compound, symmetry, system, theory, remark, result
Cs3P7SbTa(1 0 0) surface, "I4/mcm, tetragonal", -, ML-RPBE, -, ΔE_C (RPBE) 4.05 eV
O2ScY2(1 0 0) surface, "Cmce, orthorhombic", -, ML-r2SCAN+rVV10, -, work function φ 3.02 eV
LaN4Ti3, "I4/mmm, tetragonal", "neutral nitrogen vacancy defect (Vac_N), nitrogen-rich environment", ML-PBEsol, -, defect formation enthalpy ΔHf 2.58 eV
melt-quenched amorphous Zn38Te62, -, -, ML-r2SCAN+rVV10, a learned potential made the glass, Young's modulus (Y) 29.6 GPa
Cs3Nb3Ag3AuO10, P21, -, ML-PBEsol, -, K0 27.7 GPa
bilayer TaNi2Te3, -, -, ML-r2SCAN+rVV10, this method failed a lab check, W_sep 0.354 J m-2
InP0.6875As0.3125/In0.5Al0.25Ga0.25As heterojunction (substrate: InP(001)), -, -, ML-HSE06 + spin-orbit coupling, this method failed a lab check, electron barrier from InAs0.3125P0.6875 into In0.5Al0.25Ga0.25As 0.10 eV
cubic ScPt3 (100) deposited on tetragonal Ga2AsP (100) [zincblende (110)], -, -, ML-r2SCAN+rVV10, this method failed a lab check, ideal work of separation 2.86 J m-2
HgCd3Ta4O14, Pmna, (011) surface, ML-r2SCAN, -, γ_surf 1.25 J m-2
Ca7Mg3O12Ti, "P6_3/mmc, hexagonal", for T = 300 K, ML-r2SCAN, -, κ_lat without phonon-isotope scattering 5.8 W/(m·K)
CaYAgTe2Se, Cmcm, at 300 K, ML-r2SCAN+rVV10, -, κ_lat without phonon-isotope scattering 1.26 W/(m·K)
La2Sb3V5, "Amm2, orthorhombic", -, ML-HSE06, -, estimated band-gap energy 0.00 eV
Al2Os3ReSc2(2 1 1) surface, "Pn-3m, cubic", -, ML-r2SCAN, -, γ_surf 2.30 J m-2
zincblende MgS, -, "interstitial magnesium diffusion, ion charge: 2, path: the easiest", ML-r2SCAN on a learned potential's paths, -, migration energy barrier 1.04 eV
melt-quenched amorphous Zn37As42Te21, -, -, ML-r2SCAN+rVV10, a learned potential made the glass, mass density ρm 5.28 g/cc
melt-quenched amorphous As4Se96, -, -, ML-r2SCAN with HSE06's shift, a learned potential made the glass; this method failed a lab check, estimated Tauc band gap 1.48 eV
amorphous Al54Si46 oxynitride with 15% N, -, -, ML-r2SCAN, a learned potential made the glass, estimated Eg (with band tails) 3.70 eV
La2O5Sn(1 0 1) surface, "Pnma, orthorhombic", from the bulk band edges, ML-HSE06, -, VBM depth below vacuum 6.45 eV
amorphous Y64Si19Ca17 oxide, -, -, ML-r2SCAN+rVV10, a learned potential made the glass, mass density ρm 4.39 g/cc
GeIr2Mg2, "Immm, orthorhombic", -, ML-r2SCAN, -, estimated band-gap energy 0.00 eV
Co8O7, "I-4m2, tetragonal", -, ML-r2SCAN, -, shear elastic modulus 43.6 GPa
W (110) on top of LaInO3 (100), -, -, ML-r2SCAN+rVV10 with HSE06 band edges, -, electron Schottky barrier 0.82 eV
Al4CaCu, "Cmcm, orthorhombic", -, ML-r2SCAN, -, shear elastic modulus 55 GPa
LaY4Sc3O12, P1, -, ML-r2SCAN+U and HSE06, -, high-frequency dielectric constant 3.96
monoclinic BiSe2 (100)/cubic BaSnO3 (110) stack, -, -, ML-r2SCAN+rVV10 with HSE06 band edges, -, hole barrier from BiSe2 into BaSnO3 2.39 eV
a-Fe44Ti47Co9, -, -, ML-r2SCAN, a learned potential made the glass, formation energy per atom (E_form) -0.01 eV/atom
Ta4AlB10, P6/mmm, -, ML-r2SCAN, -, estimated band-gap energy 0.00 eV
Ga6RhY2, "P-3m1, trigonal", "one rhodium and one gallium atom with their lattice sites swapped, charge: 0", ML-r2SCAN+rVV10, -, site-exchange energy for two neighboring atoms 0.69 eV
O7Si2Tl2, "C2/m, monoclinic", -, ML-r2SCAN+rVV10, -, shear elastic modulus 47.5 GPa
O2Sn(01-11) surface, "P3_221, trigonal", from the bulk band edges, ML-HSE06, -, VBM depth below vacuum 9.45 eV
N3OSc3Zn, "Pm, monoclinic", nitrogen antisite on the oxygen site (N_O), ML-DD-RSH-CAM, further charges may be stable, charge-state transition level (−/0) referenced to the VBM 0.24 eV
Ga3Ni2Pd2Sr2(1 1 4) surface, "I-4m2, tetragonal", -, ML-r2SCAN, -, work function φ 3.45 eV